ML-DFT-r2SCAN predicts that Nb3Ge on ZnO(0001) has an interface energy of -1.53 J/m².
ML-DFT-r2SCAN predicts that VIr3 on InGaAs2(001) has an interface energy of 1.26 J/m².
ML-DFT-r2SCAN predicts that Ti2Pd in contact with AlGaSb2(001) has an interface energy of 0.41 J/m².
ML-DFT-r2SCAN gives vanadium in contact with zinc oxide (000-1) an interface energy of -2.80 J/m².
ML-DFT-r2SCAN predicts that Pd2Ga in contact with beryllium telluride (001) has an interface energy of 0.95 J/m².
ML-DFT-r2SCAN predicts that TaIr in contact with 3C-SiC(100) has an interface energy of 1.68 J/m².
ML-DFT-r2SCAN gives FeCo2Si in contact with AlGaAs2(001) an interface energy of 2.25 J/m².
ML-DFT-r2SCAN predicts that RhGa in contact with silicon(110) has an interface energy of 0.25 J/m².
ML-DFT-r2SCAN predicts that CuAl2 on Si(110) has an interface energy of 1.03 J/m².
ML-DFT-r2SCAN predicts that TiB2 on GaAs(001) has an interface energy of 2.24 J/m².
ML-DFT-r2SCAN predicts that ScPt3 in contact with cadmium sulfide (10-10) has an interface energy of 0.58 J/m².
ML-DFT-r2SCAN predicts that WIr3 in contact with boron arsenide (001) has an interface energy of 1.62 J/m².
ML-DFT-r2SCAN predicts that RhIn in contact with indium phosphide (100) has an interface energy of 0.71 J/m².
ML-DFT-r2SCAN predicts that nickel arsenide in contact with gallium nitride (10-10) has an interface energy of 1.63 J/m².
ML-DFT-r2SCAN gives YNi in contact with zinc sulfide (001) an interface energy of -1.82 J/m².
ML-DFT-r2SCAN predicts that Sc5Si3 in contact with β-Ga2O3(001) has an interface energy of -3.55 J/m².
ML-DFT-r2SCAN gives Zr2Ga in contact with aluminum nitride (0001) an interface energy of 1.56 J/m².
ML-DFT-r2SCAN gives NbRh on Si(001) an interface energy of -0.34 J/m².
ML-DFT-r2SCAN predicts that erbium monosilicide in contact with zinc selenide (110) has an interface energy of -1.13 J/m².
ML-DFT-r2SCAN gives YIn in contact with SiGe(100) an interface energy of -0.27 J/m².
ML-DFT-r2SCAN gives HfRh3 on β-Ga2O3(-201) an interface energy of 0.28 J/m².
ML-DFT-r2SCAN gives TaPt3 in contact with aluminum phosphide (001) an interface energy of 0.83 J/m².
ML-DFT-r2SCAN gives nickel monoaluminide in contact with silicon(111) an interface energy of 0.78 J/m².
ML-DFT-r2SCAN gives AuCu3 in contact with O-terminated diamond(110) an interface energy of 2.19 J/m².
ML-DFT-r2SCAN predicts that ZrPt3 in contact with zinc oxide (000-1) has an interface energy of 0.36 J/m².
ML-DFT-r2SCAN gives copper diselenide in contact with InGaP2(001) an interface energy of 0.00 J/m².
ML-DFT-r2SCAN predicts that platinum monobismuthide in contact with boron phosphide (001) has an interface energy of 0.70 J/m².
ML-DFT-r2SCAN gives WP2 on c-BN(001) an interface energy of 4.76 J/m².
ML-DFT-r2SCAN predicts that NiAs on GaAs(001) has an interface energy of 1.00 J/m².
ML-DFT-r2SCAN predicts that YIn3 in contact with indium phosphide (100) has an interface energy of 0.13 J/m².
ML-DFT-r2SCAN gives TaRh3 in contact with silicon(110), with Pt segregated at the interface an interface energy of -0.81 J/m².
ML-DFT-r2SCAN predicts that V3Ge in contact with c-BN(110) has an interface energy of 3.35 J/m².